Properties predicted by machine learning for known or invented materials:

We ran ML-r2SCAN+rVV10 on Ti(0001) on CuGaSe2(101) (remark: this method failed a lab check) and found that its work of separation is 2.75 J/m². When Ti3Ir2Rh (R3) is calculated with ML-r2SCAN meta-GGA, the bulk modulus is 226 GPa. We ran ML-r2SCAN+rVV10 on a-Si–Bi–O–N (27.8 at.% Si, 10.3 at.% Bi, 43.3 at.% O and 18.6 at.% N) (remark: a learned potential made the glass) and found that its Young's modulus is 90 GPa. We ran ML-r2SCAN with HSE06 band edges on an YPt2 contact to O-terminated diamond(111) (remark: this method failed a lab check) and found that its electron barrier is 4.54 eV. We ran ML-r2SCAN meta-GGA on W on β-Ga2O3(100) and found that its interface energy is 1.11 J/m². We ran ML-r2SCAN meta-GGA on Mg4TaAl3GaIr (P-6m2) and found that its bulk modulus is 94 GPa. When the (001) Ca3Cu4Ge4 surface (Pmmn) is calculated with ML-r2SCAN meta-GGA, the surface energy is 0.98 J/m². We ran ML-r2SCAN+rVV10 on Y6SnSb2Te3 (C2/m) and found that its plasma frequency is 3.77 eV.